Calculated results with some random noise added

When F on the O sublattice and a single O vacancy on neighbouring sites in monoclinic HfO2 is calculated with approximate HSE06, the binding energy of the neutral pair is 0.44 eV.